Machine-learning estimates, not calculations

Within ML-estimated r2SCAN+rVV10, uranium trioxide (100) with an yttrium sesquicarbide (100) overlayer (remark: this method failed a lab check: work of separation) is found to have a work of separation W_sep of 3 J/m^2.